Surrogate-model predictions

[ML-estimated HSE06] rock-salt MgO, nearest-neighbor pair of S replacing an O atom and Nb in place of one Mg atom: association energy for Nb_Mg(+1) + S_O(0) → Nb_Mg–S_O(+1) = 0.37 eV
[ML-HSE06] wurtzite GaN (P63mc), one Zr atom in place of a host Ga atom and Li on the Ga sublattice on neighbouring sites: binding energy at E_F = mid-gap = 1.19 eV
[ML-predicted HSE06] wurtzite ZnO, As-on-O substitution and N occupying one O site side by side: charge-conserving binding energy for As_O(+1) + N_O(+1) → As_O–N_O(+2) = 2.05 eV
[estimated HSE06] α-Al2O3, Li substituting for Al next to the Sc-on-Al substitution: neutral complex dissociation energy = 0.48 eV
[ML-HSE06] β-Ga2O3, oxygen interstitial beside a Cu_i interstitial: binding energy with the Fermi level at the host's own trapped hole's level = -0.54 eV
[ML-predicted HSE06] Hf0.5Zr0.5O2 in hafnia's polar orthorhombic form, with Hf and Zr in alternate (001) planes, Cu interstitial and one Mg atom in place of a host Zr atom on neighbouring sites: binding energy (positive if they attract) (Mg_Zr(-2) + Cu_i(-1) → Mg_Zr–Cu_i(-3)) = 0.17 eV
[ML-HSE06] cubic GaSb, one Sc atom in place of a host Ga atom with Mg substituting for Ga as its nearest neighbour: binding energy of the neutral pair = 0 eV
[ML-predicted HSE06] monoclinic HfO2, Be on Hf's site next to interstitial F: complex binding energy with E_F at the host's own trapped hole's level = -0.35 eV
[surrogate HSE06] bixbyite In2O3, Ta on In's site next to interstitial Cr: binding energy of the complex formed via Ta_In(+2) + Cr_i(0) → Ta_In–Cr_i(+2) = 0.24 eV
[ML-predicted HSE06] monoclinic ZrO2 (P21/c), nearest-neighbor pair of a Ti_Zr substitution and a B atom occupying a Zr site: binding energy (positive if they attract) (B_Zr(+2) + Ti_Zr(+1) → B_Zr–Ti_Zr(+3)) = 0.26 eV
[ML-estimated HSE06] α-quartz SiO2, Hf on Si's site next to Li on Si's site: energy gain upon Hf_Si(0) + Li_Si(+1) → Hf_Si–Li_Si(+1) = 1.67 eV
[surrogate HSE06] 4H-SiC, Sb on Si's site next to Y on C's site: binding energy with pair and constituents neutral = 2.14 eV
[ML-predicted HSE06] β-Si3N4, Nb on the Si sublattice next to an extra O atom between lattice sites: pair binding energy at total charge -1 = 2.51 eV
[ML-estimated HSE06] silicon, single Ni interstitial immediately neighbouring the Si_i defect: defect-pair binding energy for Ni_i(0) + Si_i(-1) → Ni_i–Si_i(-1) = 0.84 eV
[surrogate HSE06] zinc-blende ZnSe (F-43m), Cl interstitial beside a Be atom at an interstitial site: Fermi-level-dependent binding energy at the valence band's top = -0.21 eV
[ML-predicted HSE06] hexagonal La2O3, V_La vacancy beside a Cd_La substitution: binding energy of the neutral pair = 0.86 eV